# Learned estimates of DFT results for possibly hypothetical materials

Zn$_{2}$IrTi$_{9}$ (No. 123); ML-DFT (r2SCAN); ε″ (interband, 1.25 eV) 40
LaZr2Hf3N6 (C2/m); ML-DFT (r2SCAN); ε″ (interband, 1.25 eV) 19
AuCo$_{2}$InZn$_{2}$ (No. 63); ML-DFT (r2SCAN); ε″ (interband, 1.25 eV) 30
Ga$_{2}$Zn$_{2}$Ti (No. 63); ML-DFT (r2SCAN); ε″ (interband, 1.25 eV) 25
Au$_{4}$SrGe$_{3}$ (No. 123); ML-DFT (r2SCAN); ε″ (interband, 1.25 eV) 20
Ga$_{3}$Pt$_{4}$Ba$_{2}$Sb (No. 121); ML-DFT (r2SCAN); ε″ (interband, 1.25 eV) 32
BaMg$_{8}$ (No. 139); ML-DFT (r2SCAN); ε″ (interband, 1.25 eV) 39
Ga$_{2}$TlTe$_{4}$ (No. 111); ML-r2SCAN+rVV10; ε″ (interband, 1.25 eV) 2.6
Zn$_{5}$Rh$_{4}$Ga (No. 123); ML-DFT (r2SCAN); ε″ (interband, 1.25 eV) 25
AuWMg2 (P-42m); ML-DFT (r2SCAN); ε″ (interband, 1.25 eV) 27
Al$_{4}$ZnNi (No. 124); ML-DFT (r2SCAN); ε″ (interband, 1.25 eV) 25
Al$_{2}$Pt$_{2}$Sm (No. 139); ML-DFT (r2SCAN); ε″ (interband, 1.25 eV) 23